Machine-learning estimates, not calculations

| compound | method | remark | result |
|---|---|---|---|
| film of orthorhombic yttrium orthoferrite (001) on mullite-type Bi2Al4O9(010) | surrogate r2SCAN+rVV10 | - | work of separation per unit area 0.89 J/m² |
| scandium(0001) on tantalum disilicide (0001) | surrogate r2SCAN+rVV10 | this method has passed no lab check, and failed one on pairs that react | interface separation energy 3.98 J/m² |
| I41md TaP(001) on Cmc21 K2S3(010) | surrogate r2SCAN+rVV10 | this method failed a lab check: work of separation | work of separation per unit area 3.43 J/m² |
| nickel(111) on C49-structured titanium disilicide (001) | surrogate r2SCAN+rVV10 | this method has passed no lab check, and failed one on pairs that react | interface separation energy 4.3 J/m² |